Estimated by a model fitted to DFT

| compound | theory | remark | work of separation [J/m²] |
|---|---|---|---|
| hexagonal TaSi₂(101̄1) deposited on rhombohedral NaErS₂(101̄1) | ML-r2SCAN+rVV10 | this method failed a lab check: work of separation | 1.21 |
| Pnma CaZrO3(010) on I4/mmm Ba2HfS4(001) | ML-r2SCAN+rVV10 | - | 0.81 |
| Cmcm LaRh(010) on Pnma Pt3Ge2(100) | ML-r2SCAN+rVV10 | - | 2.88 |
| P63/mmc Pt2Si3(0001) on Fm-3m Co2FeAl(100) | ML-r2SCAN+rVV10 | - | 4.13 |
| L12 VRh₃(110) deposited on trigonal CaMg₂N₂(0001) | ML-r2SCAN+rVV10 | this method failed a lab check: work of separation | 2.36 |
| Ag(111) on ScN(001) (rock salt structure) | ML-r2SCAN+rVV10 | this method failed its lab check | 1 |
| cubic LaSb(100) deposited on bct In(101) | ML-r2SCAN+rVV10 | - | 0.86 |
| face-centered cubic Au(111) deposited on cubic YH₂(111) | ML-r2SCAN+rVV10 | - | 2.08 |
| cubic LuPd(100) deposited on cubic MgPd(110) | ML-r2SCAN+rVV10 | - | 2.59 |
| defect chalcopyrite ZnAl₂Se₄(100) deposited on tetragonal SrWO₄(001) | ML-r2SCAN+rVV10 | - | 0.25 |
| cubic Cs₂PbCl₆(110) deposited on tetragonal AlInAs₂(112) [zincblende (110)] | ML-r2SCAN+rVV10 | - | 0.93 |
| hexagonal Pt₂Si₃(0001) deposited on anti-K2NiF4-type Ca₄P₂O(101) | ML-r2SCAN+rVV10 | this method failed a lab check: work of separation | 1.67 |
| I-42d CdSnAs2(110) on P63mc CdSe(11-20) | ML-r2SCAN+rVV10 | - | 0.47 |
| Pnma Pd3B(001) on R-3m Bi(01-12) | ML-r2SCAN+rVV10 | - | 1.82 |
| Pnnm CuSe2(101) on Fm-3m Ir(100) | ML-r2SCAN+rVV10 | - | 2.89 |
| orthorhombic NiSi(001) deposited on cubic LuPd(110) | ML-r2SCAN+rVV10 | - | 3.09 |